Estimates for ideal, clean interfaces

tetragonal FePd (001)/orthorhombic Nb₃B₄ (001); surrogate r²SCAN+rVV10; W_sep 5.14 J m⁻²
Rh (111)/N-terminated tungsten carbide-type TaN (0001) interface; surrogate r²SCAN+rVV10 (remark: this method has passed no lab check, and failed one on pairs that react); W_sep 3.08 J m⁻²
Bi (0001)/ZnO (112̄0) interface; surrogate r²SCAN+rVV10 (remark: this method failed a lab check: a work of adhesion's change between two substrates); W_sep 0.53 J m⁻²
Pb (111)/W₂C (101) interface; surrogate r²SCAN+rVV10 (remark: this method has passed no lab check, and failed one on pairs that react); W_sep 2.18 J m⁻²
P4/nmm LaOCl(001) on P63/mmc CuAlO2(10-10); surrogate r²SCAN+rVV10; W_sep 0.27 J m⁻²
fcc Pd (111)/hexagonal AuSn (101̄1); surrogate r²SCAN+rVV10; W_sep 3.01 J m⁻²
hexagonal Ta₂AlC (0001)/cubic PtSn₂ (111); surrogate r²SCAN+rVV10; W_sep 2.73 J m⁻²
P63/mmc AuSn(10-10) on Fm-3m Co2FeAl(100); surrogate r²SCAN+rVV10; W_sep 2.88 J m⁻²
Fm-3m Ag(111) on Pm-3m PrMg(111); surrogate r²SCAN+rVV10; W_sep 1.99 J m⁻²
Au(001) on Ni2B(101) (CuAl2 structure); surrogate r²SCAN+rVV10 (remark: this method has passed no lab check, and failed one on pairs that react); W_sep 3.03 J m⁻²
hexagonal MnTe (101̄2)/orthorhombic BaBr₂ (001); surrogate r²SCAN+rVV10; W_sep 0.47 J m⁻²
P6/mmm ZrB2(10-11) on C2/m Pt3Si(10-1); surrogate r²SCAN+rVV10; W_sep 3.61 J m⁻²